Machine-learning estimates, not calculations

Compound  Case  Method  Result
sapphire (aluminum oxide)  defect pair of a beryllium interstitial and a vanadium interstitial  ML-predicted DFT-HSE06  pair binding energy for Be(i)^2+ + vanadium(i)^3+ -> (Be(i)–vanadium(i))^5+ (positive means attraction) -1.65 eV
fluorite-type calcium fluoride  interstitial beryllium (Be(i)) diffusion, q=+2  ML-predicted DFT-r2SCAN  migration barrier 0.96 eV